ML estimates for possibly hypothetical materials:

formula, symmetry, system, theory, remark, transition level above valence band (0/-1) [eV]
GaSb, #216, germanium replacing antimony, ML-HSE06 hybrid DFT, further charges may be stable, 0.01
CuThSbS3, P212121, Cu vacancy, ML-DD-RSH-CAM, further charges may be stable, 0.03
AlLaO3, #167, nitrogen replacing oxygen, ML-HSE06 hybrid DFT, further charges may be stable, 1.99
Ga2O3, #12, nitrogen replacing oxygen, ML-r2SCAN meta-GGA, further charges may be stable, 2.90
inverse spinel SnZn2O4, #91, nitrogen replacing oxygen, ML-HSE06 hybrid DFT, further charges may be stable, 1.81
Zn2CaAs2, #164, lithium replacing calcium, ML-r2SCAN with HSE06 band edges, further charges may be stable, 0.02
VLaO4, #65, cobalt replacing vanadium, ML-HSE06 hybrid DFT, further charges may be stable, 0.92
RbKPaBr6, P-31c, K on Rb's site, ML-r2SCAN+rVV10 with HSE06 band edges, further charges may be stable, 3.15
LiGeSe2, P-1, Br on Se's site, ML-r2SCAN with HSE06 band edges, further charges may be stable, 1.46
ordered In0.125Ga0.875As, #216, thorium replacing gallium, ML-r2SCAN with HSE06 band edges, further charges may be stable, 1.35
Ag2CuNa3As2, #12, samarium replacing sodium, ML-HSE06 hybrid DFT, further charges may be stable; 4f levels left out, 1.16
SnZnBeF8, #12, silicon replacing tin, ML-r2SCAN with HSE06 band edges, further charges may be stable, 6.39
TaNa3O4, #217, tungsten replacing tantalum, ML-r2SCAN with HSE06 band edges, further charges may be stable, 5.21
PtSi3P2, #1, carbon replacing phosphorus, ML-r2SCAN with HSE06 band edges, further charges may be stable, 0.00
W2IrSc6O18, #9, oxygen vacancy, ML-HSE06 hybrid DFT, further charges may be stable, 1.78
TaAu2CuTe4, #111, copper vacancy, ML-DD-RSH-CAM, further charges may be stable, 0.02
Sn6Ti4Sr25P30, #55, gold replacing tin, ML-r2SCAN+rVV10 with HSE06 band edges, further charges may be stable, 0.51
BeSe, #186, scandium replacing beryllium, ML-r2SCAN with HSE06 band edges, further charges may be stable, 3.57
MgBeSn2Sb4, I-4, Al on Sn's site, ML-HSE06 hybrid DFT, further charges may be stable, 0.01
ordered BeTe0.5Se0.5, #122, lithium replacing beryllium, ML-r2SCAN with HSE06 band edges, further charges may be stable, 0.44
TlCs3Sb2, #12, antimony-on-cesium antisite defect, ML-HSE06 hybrid DFT, further charges may be stable, 0.85
W7In8Se14S8, #174, nitrogen replacing selenium, ML-r2SCAN with HSE06 band edges, further charges may be stable, 0.24
Zn2CdS3, #9, carbon replacing sulfur, ML-r2SCAN with HSE06 band edges, further charges may be stable, 1.23
Ba2SeS, R-3m, N on Se's site, ML-HSE06 hybrid DFT, further charges may be stable, 1.92